Yes — the room-temperature ML-estimated static relative permittivity of TeS₂ is 18.